Machine-learning estimates, not calculations

I41md TaAs(103) on P42/mnm SnO2(110) was studied in ML-estimated r2SCAN+rVV10 (remark: this method failed a lab check: work of separation), where its W_sep equals 1 J m⁻².
Within ML-estimated r2SCAN+rVV10, CsAu(100) on a Si3Ge(210) [diamond structure (310)] substrate is found to have a W_sep of 1.4 J m⁻².
Sr(10-11) on a TaAs(103) substrate was studied in ML-estimated r2SCAN+rVV10, where its W_sep equals 1.8 J m⁻².
TiIr3(111) on a La2O2Se(0001) substrate was studied in ML-estimated r2SCAN+rVV10 (remark: this method failed a lab check: work of separation), where its W_sep equals 1.5 J m⁻².
CaS(100) on a ZnGeAs2(100) substrate was studied in ML-estimated r2SCAN+rVV10, where its W_sep equals 0.7 J m⁻².
BeSe(110) on an YBO3(100) substrate was studied in ML-estimated r2SCAN+rVV10, where its W_sep equals 1.1 J m⁻².
P-6m2 TaN(10-10) on P-1 Nb2Se9(010) was studied in ML-estimated r2SCAN+rVV10 (remark: this method failed a lab check: work of separation), where its W_sep equals 0.5 J m⁻².
P4/mmm Ba2Nb5O9(001) on P-43m Cu3NbSe4(100) was studied in ML-estimated r2SCAN+rVV10 (remark: this method failed a lab check: work of separation), where its W_sep equals 1.5 J m⁻².
Pt(100) on a SrMg2Sb2(10-11) substrate was studied in ML-estimated r2SCAN+rVV10 (remark: this method failed a lab check: work of separation), where its W_sep equals 2.5 J m⁻².
Within ML-estimated r2SCAN+rVV10, Cu(110) on a SrBiO3(10-1) substrate (remark: this method failed a lab check: work of separation) is found to have a W_sep of 2.1 J m⁻².
Within ML-estimated r2SCAN+rVV10, LiNbO2(0001) on a ScAlN2(100) [wurtzite (11-20)] substrate is found to have a W_sep of 1.6 J m⁻².
IrGe4(0001) on a TaIr3(111) substrate was studied in ML-estimated r2SCAN+rVV10, where its W_sep equals 3.5 J m⁻².
Cu2SnTe3(101) on a TiTe2(0001) substrate was studied in ML-estimated r2SCAN+rVV10, where its W_sep equals 0.4 J m⁻².
Zr3AlN(001) on a Ba2CaWO6(112) substrate was studied in ML-estimated r2SCAN+rVV10 (remark: this method failed a lab check: work of separation), where its W_sep equals 2 J m⁻².
LaMg2(100) on an ErSb(100) substrate was studied in ML-estimated r2SCAN+rVV10, where its W_sep equals 1.5 J m⁻².
Within ML-estimated r2SCAN+rVV10, Pm-3m Ti3AlC(111) on Fm-3m PtIn2(111) is found to have a W_sep of 2.5 J m⁻².
Within ML-estimated r2SCAN+rVV10, TaMoN(001) on a Hf(10-10) substrate is found to have a W_sep of 3.3 J m⁻².
Within ML-estimated r2SCAN+rVV10, Im-3m Na(110) on P4/mmm FePt(101) is found to have a W_sep of 1.6 J m⁻².
Within ML-estimated r2SCAN+rVV10, Ti3AlN(111) on an ε-GaSe(0001) substrate (remark: this method failed a lab check: work of separation) is found to have a W_sep of 1.1 J m⁻².
ScPt3(110) on a Ru(10-11) substrate was studied in ML-estimated r2SCAN+rVV10, where its W_sep equals 4.4 J m⁻².
Within ML-estimated r2SCAN+rVV10, MnPt(101) on a Mg(0001) substrate is found to have a W_sep of 2.5 J m⁻².
Within ML-estimated r2SCAN+rVV10, F-43m CdS(110) on Cmcm BaPdS2(110) is found to have a W_sep of 0.6 J m⁻².
Within ML-estimated r2SCAN+rVV10, P21/c Pt5Se4(001) on Fm-3m Au(110) is found to have a W_sep of 1.4 J m⁻².
Within ML-estimated r2SCAN+rVV10, HfTe3(001) on a Cr(100) substrate is found to have a W_sep of 1.4 J m⁻².
CuZn(110) on MoSi-ended Mo3Si(001) (A15 structure) was studied in ML-estimated r2SCAN+rVV10 (remark: this method has passed no lab check, and failed one on pairs that react), where its W_sep equals 3.2 J m⁻².
a film of La(111) on TiO2-terminated BaTiO3(001) was studied in ML-estimated r2SCAN+rVV10 (remark: this method failed a lab check: a work of adhesion's change between two substrates), where its W_sep equals 2.9 J m⁻².
Within ML-estimated r2SCAN+rVV10, BaMoO3(100) on a Ti(0001) substrate is found to have a W_sep of 4.1 J m⁻².
Within ML-estimated r2SCAN+rVV10, P6/mmm BaAg5(10-10) on P-3m1 Ho2O2Se(01-11) (remark: this method failed a lab check: work of separation) is found to have a W_sep of 1.2 J m⁻².
Fm-3m MgO(100) on Pna21 ZnGeN2(010) was studied in ML-estimated r2SCAN+rVV10, where its W_sep equals 0.9 J m⁻².
Zn(0001) on a TiPtGe(110) substrate was studied in ML-estimated r2SCAN+rVV10 (remark: this method failed a lab check: work of separation), where its W_sep equals 2.3 J m⁻².
Within ML-estimated r2SCAN+rVV10, Tb(0001) on a SiO2(101) (P4_12_12) substrate (remark: this method failed a lab check: work of separation) is found to have a W_sep of 3.2 J m⁻².
Within ML-estimated r2SCAN+rVV10, NdTe(100) on a TiW(100) [bcc (100)] substrate is found to have a W_sep of 2.2 J m⁻².